At the ML-DFT (r2SCAN) level, crystalline HfTiC2 on amorphous HfO2 (remark: a learned potential made the glass; this method failed a lab check) shows a Φ_m,eff of 4.69 eV.
According to ML-DFT (r2SCAN), the largely disordered Tc₃Zr–a-Al₂O₃ interface (remark: a learned potential made the glass; this method failed a lab check) has a Φ_m,eff of 4.05 eV.
At the ML-DFT (r2SCAN) level, the MoW–a-SiO₂ interface (remark: a learned potential made the glass; this method failed a lab check) shows a Φ_m,eff of 4.05 eV.
At the ML-DFT (r2SCAN) level, the IrLu–a-HfO₂ interface (remark: a learned potential made the glass; this method failed a lab check) shows a Φ_m,eff of 3.56 eV.
According to ML-DFT (r2SCAN), largely disordered CaTi on amorphous HfO2 with 4.5 O/nm² between them (remark: a learned potential made the glass; this method failed a lab check) has a Φ_m,eff of 3.36 eV.
According to ML-DFT (r2SCAN), largely disordered MoY on amorphous HfO2 (remark: a learned potential made the glass; this method failed a lab check) has a Φ_m,eff of 3.37 eV.
According to ML-DFT (r2SCAN), Sr3Ca on amorphous HfO2 (remark: a learned potential made the glass; this method failed a lab check) has a Φ_m,eff of 3.22 eV.
At the ML-DFT (r2SCAN) level, the crystalline Nb₃MoN₄–a-HfO₂ interface, with 4.5 interfacial O atoms per nm² (remark: a learned potential made the glass; this method failed a lab check) shows a Φ_m,eff of 4.84 eV.
At the ML-DFT (r2SCAN) level, crystalline ZrTiC2 on amorphous HfO2 (remark: a learned potential made the glass; this method failed a lab check) shows a Φ_m,eff of 4.67 eV.
According to ML-DFT (r2SCAN), the crystalline Pd₃Hf–a-SiO₂ interface (remark: a learned potential made the glass; this method failed a lab check) has a Φ_m,eff of 4.27 eV.
At the ML-DFT (r2SCAN) level, the LaZr–a-ZrO₂ interface (remark: a learned potential made the glass; this method failed a lab check) shows a Φ_m,eff of 3.59 eV.
At the ML-DFT (r2SCAN) level, the Hf₃Zr–a-HfSiO₄ interface (remark: a learned potential made the glass; this method failed a lab check) shows a Φ_m,eff of 3.91 eV.